compound  functional  remark  Vt shift [V]
a-SiO₂/(Ho,Ga)Ox/a-HfO₂ (Ho:Ga = 75:25 in the interlayer)  ML-r²SCAN  a learned potential made the glass; this method failed a lab check; the HfO2 is largely crystalline  -0.265
a-SiO₂/(Be,Sr)Ox/a-HfO₂ (Be:Sr = 50:50 in the interlayer)  ML-r²SCAN  a learned potential made the glass; this method failed a lab check; the HfO2 is largely crystalline  -0.661
amorphous SiO2/HfO2 with an oxide layer of 75% Lu and 25% Na  ML-r²SCAN  a learned potential made the glass; this method failed a lab check; the HfO2 is largely crystalline  -0.691
a-SiO₂/(Al,Te)Ox/a-HfO₂ (Al:Te = 50:50 in the interlayer)  ML-r²SCAN  a learned potential made the glass; this method failed a lab check; the HfO2 is largely crystalline  -0.374
a-SiO₂/(Gd,Ba)Ox/a-HfO₂ (Gd:Ba = 50:50 in the interlayer)  ML-r²SCAN  a learned potential made the glass; this method failed a lab check; the HfO2 is largely crystalline  -0.970
a-SiO₂/(V,Pa)Ox/a-HfO₂ (V:Pa = 75:25 in the interlayer)  ML-r²SCAN  a learned potential made the glass; this method failed a lab check; the HfO2 is largely crystalline  -0.247
a-SiO₂/(Lu,Ce)Ox/a-HfO₂ (Lu:Ce = 75:25 in the interlayer)  ML-r²SCAN  a learned potential made the glass; this method failed a lab check; the HfO2 is largely crystalline  -0.321
a-SiO₂/(Al,Cs)Ox/a-HfO₂ (Al:Cs = 75:25 in the interlayer)  ML-r²SCAN  a learned potential made the glass; this method failed a lab check; the HfO2 is largely crystalline  -0.529
a-SiO₂/(Tb,Ge)Ox/a-HfO₂ (Tb:Ge = 50:50 in the interlayer)  ML-r²SCAN  a learned potential made the glass; this method failed a lab check; the HfO2 is largely crystalline  -0.211
a-SiO₂/(Y,Li)Ox/a-HfO₂ (Y:Li = 75:25 in the interlayer)  ML-r²SCAN  a learned potential made the glass; this method failed a lab check; the HfO2 is largely crystalline  -0.562
a-SiO₂/(Lu,Nd)Ox/a-HfO₂ (Lu:Nd = 75:25 in the interlayer)  ML-r²SCAN  a learned potential made the glass; this method failed a lab check; the HfO2 is largely crystalline  -0.326
a-SiO₂/(W,Yb)Ox/a-HfO₂ (W:Yb = 75:25 in the interlayer)  ML-r²SCAN  a learned potential made the glass; this method failed a lab check; the HfO2 is largely crystalline  -0.144
amorphous SiO₂–HfO₂ dielectric stack incorporating an interlayer of phosphorus oxide  ML-r²SCAN  a learned potential made the glass; this method failed a lab check; the HfO2 is largely crystalline  -0.478
a-SiO₂/(P,Ta)Ox/a-HfO₂ (P:Ta = 75:25 in the interlayer)  ML-r²SCAN  a learned potential made the glass; this method failed a lab check; the HfO2 is largely crystalline  -0.524
a-SiO₂/(Al,Pa)Ox/a-HfO₂ (Al:Pa = 50:50 in the interlayer)  ML-r²SCAN  a learned potential made the glass; this method failed a lab check; the HfO2 is largely crystalline  -0.006
a-SiO₂/(Li,La)Ox/a-HfO₂ (Li:La = 50:50 in the interlayer)  ML-r²SCAN  a learned potential made the glass; this method failed a lab check; the HfO2 is largely crystalline  -0.775
amorphous SiO2/HfO2 with an oxide layer of 75% Zr and 25% Te  ML-r²SCAN  a learned potential made the glass; this method failed a lab check; the HfO2 is largely crystalline  -0.308
a-SiO₂/(Mo,Cs)Ox/a-HfO₂ (Mo:Cs = 75:25 in the interlayer)  ML-r²SCAN  a learned potential made the glass; this method failed a lab check; the HfO2 is largely crystalline  -0.918
a-SiO₂/(Sm,Ag)Ox/a-HfO₂ (Sm:Ag = 75:25 in the interlayer)  ML-r²SCAN  a learned potential made the glass; this method failed a lab check; the HfO2 is largely crystalline  -0.740
a-SiO₂/(Mo,Ag)Ox/a-HfO₂ (Mo:Ag = 75:25 in the interlayer)  ML-r²SCAN  a learned potential made the glass; this method failed a lab check; the HfO2 is largely crystalline  -0.510
a-SiO₂/(Sn,Zr)Ox/a-HfO₂ (Sn:Zr = 50:50 in the interlayer)  ML-r²SCAN  a learned potential made the glass; this method failed a lab check; the HfO2 is largely crystalline  -0.101
a-SiO₂/(Mo,Pb)Ox/a-HfO₂ (Mo:Pb = 75:25 in the interlayer)  ML-r²SCAN  a learned potential made the glass; this method failed a lab check; the HfO2 is largely crystalline  -0.473
a-SiO₂/(Al,Ag)Ox/a-HfO₂ (Al:Ag = 75:25 in the interlayer)  ML-r²SCAN  a learned potential made the glass; this method failed a lab check; the HfO2 is largely crystalline  -0.351
a-SiO₂/(Nd,Li)Ox/a-HfO₂ (Nd:Li = 75:25 in the interlayer)  ML-r²SCAN  a learned potential made the glass; this method failed a lab check; the HfO2 is largely crystalline  -0.692